Surrogate-model predictions

* hafnium dioxide (Pca21, orthorhombic), Nb_Hf–B_Hf complex: ML-estimated HSE06 (remark: shallow levels aren't counted) transition level above valence band (-5/-6) 6.06 eV
* monoclinic zirconium oxide, Sr_Zr–Mo_Zr complex: ML-HSE06 (remark: shallow levels aren't counted) transition level above valence band (-1/-2) 3.7 eV
* hexagonal lanthanum(III) oxide, Fe_i–F_O complex: ML-estimated HSE06 (remark: shallow levels aren't counted) transition level above valence band (-1/-3) 5.2 eV
* beta-Si3N4 (P63/m), interstitial Be next to interstitial Fe: ML-predicted HSE06 binding energy (positive if they attract) (Be_i(+2) + Fe_i(0) → Be_i–Fe_i(+2)) 0.65 eV
* LaAlO3 (R-3c), Mo migration by the interstitial mechanism, rhombohedral, charge +3: surrogate HSE06 migration barrier 2.07 eV
* B4 zinc(II) oxide, Y_Zn–Al_Zn complex: surrogate HSE06 binding energy (positive if they attract) (between neutral defects) -0.42 eV
* wurtzite AlN (P63mc), As on N's site next to S on N's site: ML-HSE06 (remark: shallow levels aren't counted) transition level above valence band (+3/+2) 0.33 eV
* germanium oxide (P42/mnm, tetragonal), interstitial P (P_i) diffusion, rutile, charge state +1: estimated r2SCAN migration barrier 1.67 eV
* gallium(III) phosphide (F-43m, cubic), Hf–vacancy pair moving on the Ga sublattice, zinc-blende, charge state -2: surrogate r2SCAN migration barrier 2.13 eV
* calcium difluoride (Fm-3m, cubic), Ti_Ca–La_Ca complex: surrogate HSE06 (remark: shallow levels aren't counted) transition level below conduction band (+1/0) 0.89 eV
* α-germanium, Co_i–Bi_Ge complex: ML-HSE06 binding energy (positive if they attract) (Bi_Ge(+1) + Co_i(+1) → Bi_Ge–Co_i(+2)) -0.34 eV
* alpha-aluminium oxide, O_i–F_i complex: ML-predicted HSE06 (remark: shallow levels aren't counted) transition level below conduction band (0/-1) 6.04 eV
* zirconium orthosilicate (I41/amd, tetragonal), Mg_Zr–Be_Zr complex: ML-predicted HSE06 binding energy (positive if they attract) (Be_Zr(0) + Mg_Zr(0) → Be_Zr–Mg_Zr(0)) 1.28 eV
* bixbyite In2O3 (Ia-3), N on O's site next to interstitial Na: estimated HSE06 binding energy (positive if they attract) (N_O(0) + Na_i(+1) → N_O–Na_i(+1)) 0.01 eV
* wurtzite gallium(III) nitride (P63mc, hexagonal), Hf_Ga–Ag_Ga complex: estimated HSE06 binding energy (positive if they attract) (between neutral defects) 2.94 eV
* YOF (R-3m), Fe migration by the interstitial mechanism, rhombohedral, charge +2: surrogate r2SCAN migration barrier 1.57 eV